Note: every value here is a machine-learned estimate of the named method's result; none was calculated or measured. Some random noise has been added.

For the HfGe (FeB type)/silicon(110) heterointerface hosting an extra Nb atom between lattice sites (remark: an idealized interface), we find the ML-r2SCAN segregation energy to be about -2.9 eV.
The ML-HSE06 prediction for the binding energy (neutral pair from neutral constituents, isolated defects minus complex) of interstitial C next to interstitial Li in diamond-cubic Ge (Fd-3m) is 1.2 eV.
According to ML-HSE06, the interstitial trapping energy for the dopant-decorated vacancy Be4V in diamond-cubic germanium (Fd3̄m) with Ti at an interstitial site attached (remark: all defects neutral) equals about 2.5 eV.
The ML-HSE06 prediction for the full dissociation energy (cost of separating the cluster into a vacancy and individual dopants, all neutral) of the ZnBi3V cluster in α-germanium is 5.7 eV.
Entry for the diplatinum silicide/SiGe(110) interface with substitutional C on the Si site (remark: an idealized interface): ML-r2SCAN dopant segregation energy (best interface site relative to the semiconductor interior, negative if the interface is preferred) = about 0.8 eV.
Q: What is the ML-r2SCAN segregation energy for one Se atom in place of a host Si atom sitting between the YGa film and the silicon(111) surface (remark: an idealized interface)? A: -4.4 eV.
Our ML-r2SCAN+rVV10 estimate of the separation energy per unit area (after relaxation, impurity kept on the side that minimizes the energy) for tetragonal zirconia-type hafnium oxide (001) covered first with O at a coverage of 0.17 ML and then with ruthenium(0001) (remark: this method failed a lab check: a work of adhesion's change between two substrates) is about 1.92 J/m^2.
ML-r2SCAN predicts the relaxed work of separation for indium(101)/Mo-terminated dimolybdenum boride (001) with Cr at a coverage of 1/2 ML between film and substrate (remark: not checked against measurements) to be 2.9 J/m^2.
Using ML-HSE06, we find that the binding energy (positive if they attract) (between neutral defects) for Si on a lattice site neighboring Mo on a lattice site (Si_Ge–Mo_Ge) in α-Ge is 0.7 eV.
Estimated total vacancy-dopant binding energy for a dopant-vacancy complex of composition Se2Al2V in diamond cubic Si (Fd-3m) (remark: all defects neutral) (ML-HSE06): about 6.92 eV.
Note that the ML-HSE06 binding energy (neutral defects, positive if bound) for an As-on-O substitution next to the Mo interstitial in bromellite (beryllium oxide) is about 6.0 eV.
In this work, the interstitial trapping energy for a vacant site bordered by four Bi in substitutional positions in germanium after capturing the N_i defect (remark: all defects neutral) at the ML-HSE06 level is 0.8 eV.
Modelling Be on Ge's site next to interstitial B in diamond-cubic Ge (Fd-3m) with ML-HSE06, one finds that the E_b for neutral defects (energy cost of separating the pair) is 2.1 eV.
As for a nearest-neighbor Fe(i)–F(i) pair in zircon-type hafnium(IV) silicate, the E_bind (energy cost of separating the pair) for neutral pair from neutral constituents with ML-HSE06 comes out at about 5.2 eV.
We consider the vacancy-centred S3V cluster in Si with Cl at an interstitial site attached, for which the ML-HSE06 interstitial binding energy (relative to the existing neutral cluster and a distant neutral interstitial, positive if bound) is 4.1 eV.
The entry for the complex formed by interstitial niobium and a substitutional gold atom in diamond-cubic Ge records the ML-HSE06 complex binding energy (neutral defects, > 0 is attractive) as 1.9 eV.
The entry for lead(111) on B-terminated tantalum diboride (0001) with an amount of N equivalent to 0.57 ML between them (remark: not checked against measurements) records the ML-r2SCAN relaxed adhesion energy (work per area to split the interface, minimized over which surface keeps the impurity) as 0.73 J/m^2.
